A machine-learned model estimated all of the following values to approximate the stated functional; they are not calculations or measurements. Some random noise has been added.

In the case of the Cl interstitial where a-Zn0.7Zr0.3O1.3 meets Si(100) (remark: an idealized interface; a learned potential made the glass), the segregation energy (dopant energy at the best interface site minus that inside the semiconductor) from estimated DFT (r2SCAN) is -4.55 eV.
We consider Bi on O's site next to Ni on Y's site in cubic Y2O3 (Ia-3), for which the estimated hybrid DFT (HSE06) binding energy E$_{b}$ (> 0 is attractive) for neutral defects is 3.62 eV.
We report the estimated DFT (r2SCAN) segregation energy (final minus initial energy as the dopant leaves the semiconductor interior for the best interface site) for substitutional Mg at the interface that Ge(110) forms with LaCu2 (remark: an idealized interface) as -1.7 eV.
For a system consisting of the Pd_i defect at the boundary between Si(100) and a film of a-In0.8Nb0.2O1.7 (remark: an idealized interface; a learned potential made the glass), the estimated DFT (r2SCAN) segregation energy (final minus initial energy as the dopant leaves the semiconductor interior for the best interface site) is -1.7 eV.
The estimated DFT (r2SCAN) value of the relaxed separation work for an interface holding N at 0.57 monolayer coverage between NiAl(110) and VC(001) (remark: not checked against measurements) is 0.9 J/m².
For a Pt interstitial neighboring an Au interstitial in elemental silicon-I, the binding energy of the complex (neutral pair from neutral constituents, isolated defects minus complex) at the estimated hybrid DFT (HSE06) level of theory is 1.29 eV.
For a complex of an O interstitial and a Ru atom occupying a Ge lattice site (Oᵢ–Ru_Ge) in zinc blende Si₀.₅Ge₀.₅ (F-43m, alloy in an ordered configuration), the estimated hybrid DFT (HSE06) binding energy (positive if they attract) (between neutral defects) is 0.06 eV.
The entry for interstitial Ta at the YGe (CrB type)/SiGe(100) interface (remark: an idealized interface) records the estimated DFT (r2SCAN) interface segregation energy (referenced to the dopant inside the semiconductor, negative if the best interface site attracts it) as -2.1 eV.
Within the estimated DFT (r2SCAN) approximation, the interfacial segregation energy (energy at the preferred interface site, taking the semiconductor interior as zero) for an interstitial S atom at an interface site in the ErBi/Si(111) stack (remark: an idealized interface) takes the value about -3.7 eV.
Estimated DFT (r2SCAN) puts the bulk-to-interface transfer energy (dopant energy at the best interface site minus that in the semiconductor) for an interstitial F atom where a-Lu0.8Nb0.2O1.7 meets Ge(100) (remark: an idealized interface; a learned potential made the glass) at -1.44 eV.
With exchange and correlation described by estimated hybrid DFT (HSE06), the pairing energy (neutral defects, positive = bound) for Pd on Ge's site next to interstitial Pd in diamond-cubic Ge (Fd-3m) is 1.5 eV.
In this work, the binding energy Eb (neutral pair from neutral constituents, energy cost of separating the pair) for a vacancy of Al next to Cr on Al's site in rhombohedral LaAlO3 (R-3c) at the estimated hybrid DFT (HSE06) level is about 1.2 eV.
Estimated relaxed film-substrate work of separation for RuAl(110)/W2C(111) with 6.1e14 atoms/cm² of Zr between film and substrate (remark: this method has passed no lab check, and failed one on pairs that react) (estimated r²SCAN+rVV10): about 3.5 J/m².
As for the Mn interstitial at the Ti2AlC/Ge(100) interface (remark: an idealized interface), the segregation energy with estimated DFT (r2SCAN) comes out at -2.9 eV.
Density functional theory with estimated r²SCAN+rVV10 puts the relaxed work of separation (cost per unit area of detaching the film, with the impurity on the more favourable face) for an overlayer of Sr(111) on N-terminated Ta2N(-12-11) with 1.57 ML of N at the buried interface (remark: this method has passed no lab check, and failed one on pairs that react) at 2.09 J/m².
In estimated DFT (r2SCAN), the bulk-to-interface transfer energy (dopant energy at the best interface site minus that in the semiconductor) associated with a single Al interstitial at the SiGe(110) face beneath a layer of Cr3Si (remark: an idealized interface) is about -3.2 eV.
Next is S on O's site next to interstitial Co in wurtzite ZnO (P63mc), where estimated hybrid DFT (HSE06) puts the pairing energy (neutral pair from neutral constituents, energy released on pairing) at about 0.26 eV.
